## SbTlF6 (R-3)
ML-r2SCAN + SOC results
valence-band linear Rashba/Dresselhaus spin-splitting coefficient: 0.000 eV Å

## C15H12ClN5O (P21)
ML-r2SCAN + SOC results
valence-band linear Rashba/Dresselhaus spin-splitting coefficient: 0.039 eV Å